Machine-learning estimates, not calculations

MoSe$_2$(0001) [P6$_3$/mmc] grown on AlInP$_2$(100) [P$\bar{4}$m2] [zincblende (110)] by ML-r2SCAN+rVV10 => work of separation 0.3 J/m²
CoGa(110) [Pm$\bar{3}$m] grown on YSi$_2$(11$\bar{2}$0) [P6/mmm] by ML-r2SCAN+rVV10 => work of separation 2.45 J/m²